Properties predicted by machine learning:

BiTh2Te3 [#115] by ML-r²SCAN+rVV10 -> ΔHf -1.23 eV per atom
Mg4PdRh2 [#43] by ML-r²SCAN -> predicted band gap 0.00 eV
TiW2Au [#129], (100) facet by an ML model of the study of adsorption in HSE06+D4 (starting from r²SCAN's structures) -> ΔE_ads of H (HSE06-D4) -1.10 eV
HfAlH2 [#166], neutral V_H, H-rich by ML-GGA-PBEsol -> formation enthalpy 0.55 eV